compound, symmetry, method, modulus of rigidity [GPa]
Mg3Tl4Te9 (magnesium thallium telluride), P2_13, ML-r2SCAN+rVV10, 10
Y-Ni-Al compound Y3Ni4Al2, C2/m, ML-r2SCAN meta-GGA, 33
InAlTe3 (indium aluminum telluride), Cc, ML-GGA-PBEsol, 15
Sr-Ag-Al compound Sr2Ag12Al5, R-3m, ML-r2SCAN meta-GGA, 31